Estimated by a model fitted to DFT

α-Al₂O₃, defect pair of a Hf-on-Al substitution and a Nb-on-Al substitution by estimated HSE (remark: shallow levels aren't counted) -> (-1/-2) level relative to the valence band maximum 7.49 eV
rhombohedral perovskite LaAlO₃, defect pair of a C-on-O substitution and a Mg-on-La substitution by ML-HSE (remark: shallow levels aren't counted) -> (-1/-2) level relative to the valence band maximum 3.29 eV
4H-SiC, defect pair of a Co-on-C substitution and a Cu-on-Si substitution by ML-estimated HSE (remark: shallow levels aren't counted) -> (+1/0) level relative to the valence band maximum 0.78 eV
alpha-quartz GeO₂, defect pair of a B-on-Ge substitution and a Li-on-Ge substitution by estimated HSE (remark: shallow levels aren't counted) -> (-1/-2) level relative to the valence band maximum 2.83 eV
C (Fd-3m), N on C's site next to Si on C's site by surrogate HSE (remark: shallow levels aren't counted) -> (+1/0) level relative to the valence band maximum 3.58 eV
A-type La₂O₃, defect pair of a C-on-La substitution and a Li-on-La substitution by ML-HSE (remark: shallow levels aren't counted) -> (+4/+3) level relative to the valence band maximum 0.28 eV
wurtzite BeO (P6₃mc, no. 186), defect pair of a K-on-Be substitution and a Co interstitial defect by ML-estimated HSE (remark: shallow levels aren't counted) -> (-1/-2) level relative to the valence band maximum 8.27 eV
ceria (CeO2) (Fm-3m), F on O's site next to interstitial Mn by ML-HSE (remark: shallow levels aren't counted) -> (+4/+3) level relative to the valence band maximum 1.78 eV
c-Si, defect pair of a Fe interstitial defect and a Na interstitial defect by ML-predicted HSE (remark: shallow levels aren't counted) -> (+2/+1) level relative to the valence band maximum 0.33 eV
2H-WSe2 (P63/mmc), F on Se's site next to P on Se's site by ML-predicted HSE (remark: shallow levels aren't counted) -> (0/-1) level relative to the valence band maximum 1.25 eV
HfZrO4 (Pc), Na on Hf's site next to a vacancy of O, an ordered alloy by surrogate HSE (remark: shallow levels aren't counted) -> (-3/-5) level relative to the valence band maximum 5.51 eV
ferroelectric orthorhombic HfO₂, defect pair of a Mg-on-Hf substitution and a Li interstitial defect by ML-predicted HSE (remark: shallow levels aren't counted) -> (+2/+1) level relative to the valence band maximum 0.52 eV
zinc-blende SiGe, defect pair of an Ag-on-Ge substitution and a H interstitial defect, ordered mixed crystal by estimated HSE (remark: shallow levels aren't counted) -> (-1/-2) level relative to the valence band maximum 0.92 eV
ZB GaAs, defect pair of an O-on-As substitution and a vanadium interstitial defect by ML-predicted HSE (remark: shallow levels aren't counted) -> (+2/+1) level relative to the valence band maximum 0.37 eV
cubic Y2O3 (Ia-3), K on Y's site next to Ta on Y's site by ML-HSE (remark: shallow levels aren't counted) -> (0/-1) level relative to the valence band maximum 4.94 eV
ZrSiO4 (I41/amd), La on Zr's site next to W on Zr's site by ML-predicted HSE (remark: shallow levels aren't counted) -> (0/-1) level relative to the valence band maximum 4.19 eV
wurtzite AlN, defect pair of a Ta-on-Al substitution and a Na interstitial defect by ML-HSE (remark: shallow levels aren't counted) -> (0/-1) level relative to the valence band maximum 4.84 eV
diamond-cubic Ge (Fd3̄m, no. 227), defect pair of Pt at a substitutional site and Te at a substitutional site by ML-estimated HSE (remark: shallow levels aren't counted) -> (+2/+1) level relative to the valence band maximum 0.06 eV
zinc-blende InP (F-43m), Ca on In's site next to a vacancy of In by ML-predicted HSE (remark: shallow levels aren't counted) -> (-1/-2) level relative to the valence band maximum 1.02 eV
zircon-type HfSiO₄, defect pair of an In-on-Hf substitution and a Ti-on-Si substitution by ML-predicted HSE (remark: shallow levels aren't counted) -> (-2/-3) level relative to the valence band maximum 6.96 eV
bixbyite In2O3 (Ia-3), Be on In's site next to interstitial O by ML-estimated HSE (remark: shallow levels aren't counted) -> (+1/0) level relative to the valence band maximum 1.37 eV
rutile TiO₂, defect pair of an Y-on-Ti substitution and a Cu interstitial defect by ML-estimated HSE (remark: shallow levels aren't counted) -> (+2/+1) level relative to the valence band maximum 0.42 eV
m-ZrO₂, defect pair of a Ca-on-Zr substitution and a Fe interstitial defect by surrogate HSE (remark: shallow levels aren't counted) -> (0/-1) level relative to the valence band maximum 2.76 eV
zinc-blende ZnTe, defect pair of a Mn-on-Zn substitution and a Se-on-Te substitution by surrogate HSE (remark: shallow levels aren't counted) -> (0/-1) level relative to the valence band maximum 1.37 eV
CaF2 (Fm-3m), Y on Ca's site next to interstitial Co by ML-estimated HSE (remark: shallow levels aren't counted) -> (0/-2) level relative to the valence band maximum 9.24 eV
zinc-blende BN, defect pair of a Ba-on-B substitution and a B monovacancy by ML-predicted HSE (remark: shallow levels aren't counted) -> (-3/-4) level relative to the valence band maximum 4.76 eV
sinoite (Si₂N₂O), defect pair of a Ba-on-Si substitution and a Zn-on-Si substitution by estimated HSE (remark: shallow levels aren't counted) -> (-1/-2) level relative to the valence band maximum 2.45 eV
InGaZnO₄ (P2/m, no. 10), defect pair of a W-on-Zn substitution and a W-on-Zn substitution, ordered mixed crystal by ML-predicted HSE (remark: shallow levels aren't counted) -> (+4/+3) level relative to the valence band maximum 1.99 eV
alpha-quartz SiO₂, defect pair of a H interstitial defect and a K interstitial defect by estimated HSE (remark: shallow levels aren't counted) -> (0/-2) level relative to the valence band maximum 7.69 eV
wurtzite GaN (P63mc), Se on N's site next to interstitial Cr by ML-HSE (remark: shallow levels aren't counted) -> (+4/+3) level relative to the valence band maximum 0.14 eV
MgO (Fm-3m), B on Mg's site next to C on O's site by ML-predicted HSE (remark: shallow levels aren't counted) -> (0/-1) level relative to the valence band maximum 3.54 eV
zinc-blende ZnS (F4̄3m, no. 216), defect pair of a Sn-on-Zn substitution and an O interstitial defect by ML-predicted HSE (remark: shallow levels aren't counted) -> (0/-2) level relative to the valence band maximum 2.79 eV